| formula | symmetry | case | method | remark | result |
|---|---|---|---|---|---|
| GaGe2P | R3m, No. 160 | - | ML-HSE06 with spin-orbit coupling where it matters, averaged at 300 K, over all directions | - | HSE06 mean hole effective mass mh* 0.272 m_0 |
| C3H5N13O2 | Cmc2_1, No. 36 | - | ML-DFT (r2SCAN) | - | mh* 11.1 m_0 |
| Y3Pd8Au | Pnma | - | ML-DFT (r2SCAN) | - | room-temperature resistivity 17.4 μΩ·cm |
| Ca3Ge2O7 | I4/mmm | - | ML-r²SCAN+U and PBEsol+U | - | electronic part of the relative permittivity (εel) 3.95 |
| Tl3Sc3US8 | R-3m | U and S on each other's sites, charge: 0 | ML-r²SCAN+rVV10 | - | E_f (close antisite pair) 7.18 eV |
| Hf(0001) on top of MoSi-terminated Mo5Si3(110) (W5Si3 type) | - | - | ML-r²SCAN+rVV10 | this method failed a lab check | work of separation W_sep 4.42 J/m^2 |
| LaSTe | P4/nmm, No. 129 | - | ML-PBEsol + SOC | - | room-temperature resistivity 25.6 μΩ·cm |
| InCrV2O6 | R3, No. 146 | - | ML-r²SCAN+U | - | modulus of elasticity in shear 79 GPa |